# Properties predicted by machine learning for known or invented materials (not simulated directly)

AsS2 (C2/m) by ML-r²SCAN+rVV10 => elastic constant C66 21 GPa
Zn8Cu4Ag (I4/mmm) by ML-r2SCAN => elastic constant C66 46 GPa
Sc7GeTe5 (Cmcm) by ML-r2SCAN => elastic constant C66 44 GPa
MnGa4Cu5B2Rh10 (P21) by ML-r2SCAN => elastic constant C66 78 GPa
CuNd2BaSe5 (P4/mbm) by ML-r2SCAN => elastic constant C66 30 GPa
NpEuS3 (Pnma) by ML-r2SCAN => elastic constant C66 41 GPa
Cu2SnSb2Rh2S11 (C2/c) by ML-r2SCAN => elastic constant C66 40 GPa
Mg3In8Sn3As7P7 (P-1) by ML-r2SCAN => elastic constant C66 30 GPa
Dy2Co2B2C (C2/m) by ML-r2SCAN => elastic constant C66 94 GPa
BiIn2CdSO4 (C2) by ML-r2SCAN => elastic constant C66 23 GPa
SrMg2ScZn4Cu6 (P4/mmm) by ML-r2SCAN => elastic constant C66 31 GPa
Pd5LaSrAs2 (P4/mmm) by ML-r2SCAN => elastic constant C66 24 GPa
Al2PtHf (Cmcm) by ML-r2SCAN => elastic constant C66 66 GPa
Zn3(PO4)2 (trizinc diphosphate) (P21/c) by ML-r2SCAN => elastic constant C66 31 GPa
Mg2SrC (Cmcm) by ML-r2SCAN => elastic constant C66 23 GPa
ZnTi2Cr (P4/mmm) by ML-r2SCAN => elastic constant C66 72 GPa
Ir2LaP2 (P4/nmm) by ML-r2SCAN => elastic constant C66 89 GPa
Ru4V3La (P4/mmm) by ML-r2SCAN => elastic constant C66 65 GPa
La4Ge4I3 (C2/m) by ML-r²SCAN+rVV10 => elastic constant C66 24 GPa
Sr21CaIn6Au10 (P4/mmm) by ML-r2SCAN => elastic constant C66 16 GPa
MnV2N9 (P4/mmm) by ML-r2SCAN => elastic constant C66 80 GPa
Pt2Au5 (C2/m) by ML-r2SCAN => elastic constant C66 41 GPa
NbTaO2N2 (C2/m) by ML-r2SCAN => elastic constant C66 65 GPa
NiSrF4 (Cmc21) by ML-r²SCAN+U => elastic constant C66 29 GPa